Estimates for ideal, clean interfaces

crystal, method, remark, result
P63cm YInO3(10-10) on Pm-3m CsPbCl3(100), surrogate r2SCAN+rVV10, -, interface separation energy 0.89 J/m^2
CsCl-type TbZn(111)/TiSi2(010) [Cmcm] stack, surrogate r2SCAN+rVV10, -, interface separation energy 3.02 J/m^2
hexagonal YCu5(0001)/rhombohedral Bi3Se4(0001) stack, surrogate r2SCAN+rVV10, -, interface separation energy 2.12 J/m^2
C2/c ZnSiO3(110) on I4/mmm Ba2ZrS4(001), surrogate r2SCAN+rVV10, -, interface separation energy 0.84 J/m^2
orthorhombic SrSn(010)/tetragonal CuInS2(101) stack, surrogate r2SCAN+rVV10, this method failed a lab check: work of separation, interface separation energy 1.14 J/m^2
cubic MgAu(111)/hexagonal Ru(10-10) stack, surrogate r2SCAN+rVV10, -, interface separation energy 3.16 J/m^2
trigonal AgScSe2(0001)/rhombohedral InSe(0001) stack, surrogate r2SCAN+rVV10, -, interface separation energy 0.56 J/m^2
rutile RuO2(100)/α-SrTa2O6(001) stack, surrogate r2SCAN+rVV10, this method failed a lab check: work of separation, interface separation energy 1.12 J/m^2
cubic TiW(100) [bcc (100)]/hexagonal YB2(10-10) stack, surrogate r2SCAN+rVV10, -, interface separation energy 7.26 J/m^2
Pbcn Mo2C(111) on Im-3m W(100), surrogate r2SCAN+rVV10, -, interface separation energy 5.9 J/m^2
Pm-3m LaZn(110) on R3c BiAlO3(11-20), surrogate r2SCAN+rVV10, this method failed a lab check: work of separation, interface separation energy 3.38 J/m^2
TiSi2(010) [Cmcm]/TaN(11-20) [P-6m2] stack, surrogate r2SCAN+rVV10, -, interface separation energy 3.63 J/m^2
tetragonal Sn(110)/hexagonal NbN(10-11) stack, surrogate r2SCAN+rVV10, -, interface separation energy 2.74 J/m^2
monoclinic CaGa4O7(20-1)/rhombohedral CaPdF6(11-20) stack, surrogate r2SCAN+rVV10, -, interface separation energy 0.84 J/m^2
P63mc ZnO(10-10) on R-3 ZnPtF6(01-12), surrogate r2SCAN+rVV10, -, interface separation energy 0.73 J/m^2
R-3m GeSb2Te4(0001) on I41/amd TiO2(101), surrogate r2SCAN+rVV10, -, interface separation energy 0.26 J/m^2
R-3m RbLaS2(0001) on Fm-3m Rb2PbCl6(111), surrogate r2SCAN+rVV10, -, interface separation energy 0.42 J/m^2
hexagonal Hf5Si3(0001)/cubic LaNi2(111) stack, surrogate r2SCAN+rVV10, -, interface separation energy 3.39 J/m^2
trigonal Ho2O2Se(0001)/rhombohedral MoS2(0001) stack, surrogate r2SCAN+rVV10, -, interface separation energy 0.38 J/m^2
pyroxene-type BiGaO3(100)/monoclinic ScNbO4(010) stack, surrogate r2SCAN+rVV10, -, interface separation energy 1.42 J/m^2
orthorhombic CoB(110)/tetragonal HfO2(100) stack, surrogate r2SCAN+rVV10, this method failed a lab check: work of separation, interface separation energy 1.96 J/m^2
Fm-3m Cu(100) on F-43m CdS(100), surrogate r2SCAN+rVV10, this method failed a lab check: work of separation, interface separation energy 1.97 J/m^2
cubic Mg3NF3(100)/cubic RbAu(110) stack, surrogate r2SCAN+rVV10, -, interface separation energy 0.45 J/m^2
tetragonal Zr5Te4(110)/orthorhombic CuSbS2(001) stack, surrogate r2SCAN+rVV10, this method failed a lab check: work of separation, interface separation energy 0.79 J/m^2
hexagonal Cd(0001)/cubic FeNi3(111) stack, surrogate r2SCAN+rVV10, -, interface separation energy 2.28 J/m^2
Fm-3m Ag(111) on P63/mmc Co(10-10), surrogate r2SCAN+rVV10, -, interface separation energy 2.74 J/m^2
Pt(001)/LaAlO3(10−14) interface, surrogate r2SCAN+rVV10, this method failed a lab check: a work of adhesion's change between two substrates, work of interfacial separation per unit area 1.56 J/m^2
rhombohedral Ga2O3(01-12)/rhombohedral ZnSnF6(01-12) stack, surrogate r2SCAN+rVV10, -, interface separation energy 0.99 J/m^2
fcc Pd(111)/body-centered tetragonal In(001) stack, surrogate r2SCAN+rVV10, -, interface separation energy 3.13 J/m^2
wurtz-stannite Cu2ZnSiS4(010)/trigonal ThCu2P2(10-11) stack, surrogate r2SCAN+rVV10, -, interface separation energy 0.7 J/m^2
tetragonal Ir3Si(101)/body-centered tetragonal In(110) stack, surrogate r2SCAN+rVV10, -, interface separation energy 2.77 J/m^2
cubic BeS(100)/rock-salt NaI(100) stack, surrogate r2SCAN+rVV10, -, interface separation energy 0.36 J/m^2